Neither calculated nor measured, every value below is a machine-learned model's estimate of what the named method would find. Some random noise has been added.

We consider one Sb atom in place of a host Al atom next to a single Fe interstitial in α-Al2O3, for which the estimated HSE06 pairing energy (isolated neutral defects minus neutral pair, positive if bound) is about 0.9 eV.
The predicted defect-defect binding energy for the nearest-neighbour pair of P on a host lattice site and one Mn atom in place of a host Ge atom in germanium (remark: all defects neutral), using estimated HSE06, is about 1.90 eV.
Estimated HSE06 | Be substituting for Ge immediately neighbouring Au at a site normally held by Ge in Ge (Fd-3m) | pair binding energy (energy of the isolated neutral defects minus that of the neutral pair) | 0.3 eV
Result for As occupying one Si site at the interface between Nb and SiGe(110) (remark: an idealized interface), estimated r2SCAN level, interface segregation energy (referenced to the dopant inside the semiconductor, negative if the best interface site attracts it): -1.29 eV.
Property: work of adhesion (energy per area to part the interface into relaxed surfaces, leaving the impurity where the energy is lower); system: the Sn(100)/V-ended 211 MAX-type V2AlC(0001) junction incorporating N at a coverage of 1.17 ML (remark: not checked against measurements); estimated r2SCAN value: 0.97 J/m2.
Here the dopant segregation energy for one Ru atom in an interstitial position at the amorphous Ta0.7Ga0.3O2.2/Si(001) interface (remark: an idealized interface; a learned potential made the glass) is given by estimated r2SCAN as 0.8 eV.
This section concerns a single B interstitial as a nearest neighbour of substitutional Li on the Ge site in SiGe, ordered as zinc blende (the real alloy is random), whose pair binding strength (energy by which the neutral pair lies below its separate neutral constituents) in estimated HSE06 is about 5.3 eV.
For the attachment energy (one extra neutral interstitial joining a neutral cluster, positive if bound) for the Ni_i defect added to the vacancy-dopant cluster Sb2V in germanium, the estimated HSE06 value is about 2.60 eV.
With exchange and correlation described by estimated HSE06, the capture energy (drop in energy on adding one neutral interstitial to the neutral cluster) for interstitial Au held at a vacancy whose nearest neighbours include three Ga in silicon is about 4.0 eV.
Question: For substitutional Ga on the Hf site and an interstitial Zn atom on neighbouring sites in Hf0.5Zr0.5O2 in hafnia's polar orthorhombic form, with Hf and Zr in alternate (001) planes (remark: all defects neutral), what is the binding energy in estimated HSE06? Answer: about 5.39 eV.
Estimated r2SCAN | one Hf atom in an interstitial position at the interface between amorphous In0.9P0.1O1.6 and Si(001) (remark: an idealized interface; a learned potential made the glass) | interface segregation energy | about -7.5 eV
Result for a defect pair in SiGe, ordered as zinc blende (the real alloy is random) with an extra Cu atom between lattice sites next to the S interstitial, estimated HSE06 level, binding energy (cost of moving the two defects far apart, all species neutral): 0.9 eV.
Q: What is the estimated r2SCAN solute segregation energy (energy with the dopant at its preferred interface site less that with it in the semiconductor) for one Be atom in place of a host Si atom placed at the Pt2Si-on-Si(110) interface (remark: an idealized interface)? A: about -1.9 eV.
Within estimated HSE06, the total vacancy-dopant binding energy for a dopant-vacancy complex of composition N2TeV in Si (remark: all defects neutral) comes to 7.5 eV.
The estimated r2SCAN prediction for the solute segregation energy (energy with the dopant at its preferred interface site less that with it in the semiconductor) of the Ta/SiGe(110) interface with Be on a host lattice site (remark: an idealized interface) is -1.3 eV.
The estimated r2SCAN data give the dopant segregation energy (best interface site relative to the semiconductor interior, negative if the interface is preferred) for Mg on a host lattice site at the interface that SiGe(001) forms with Tm (remark: an idealized interface) as about -1.8 eV.
For substitutional Zn on the Si site in the interfacial region of ScNiGa2/Si(001) (remark: an idealized interface), the best-site segregation energy expected from estimated r2SCAN is about -1.8 eV.
